Estimated by a model fitted to DFT

Task: estimate the surrogate HSE06 hybrid DFT result for a Ba-on-Hf substitution complexed with a native O interstitial in HfO2 (space group #29).
Answer: binding energy of the complex ((Ba_Hf-O_i)^{0} formed from Ba_Hf^{0} + O_i^{0}, positive = bound) 1.45 eV